Crystal	Symmetry	Theory	me* [mₑ]
triclinic AgCo(SO₄)₂	P1̄	ML-r²SCAN+U	12.6
rhombohedral RbNpBr₆	R3̄m	ML-r²SCAN+rVV10	3.7
orthorhombic Ra₂FeAlO₅	Pnma	ML-r²SCAN+U	22.9
rhombohedral K₂RbIrBr₆	R3̄	ML-r²SCAN+rVV10	1.50
CsBaCrH6	P3m1	ML-r2SCAN	1.39
MoSb14O24	P1	ML-r2SCAN	5.0
orthorhombic CrF₂ (chromium(II) fluoride)	Pnnm	ML-r²SCAN+U	2.59
CsBiP2S6	P21	ML-r2SCAN	2.38
cubic Cd₄SeS₃	P4̄3m	ML-r2SCAN	0.146
monoclinic Zn₃Cd₃Te₂Se₆O₆	C2/c	ML-r2SCAN	0.32
trigonal BaInRuF₆	P3m1	ML-r2SCAN	23.2
YSnO2N	P63cm	ML-r2SCAN	0.33
monoclinic Ca₂YWO₆	P2₁/c	ML-r²SCAN+U	1.31
orthorhombic RbCs₂InAs₂	Ibam	ML-r²SCAN+rVV10	0.180
tetragonal Zn₂SnGeN₄	I4̄	ML-r2SCAN	0.140
monoclinic RbTl₂IF₂	P2₁/m	ML-r²SCAN+rVV10	0.67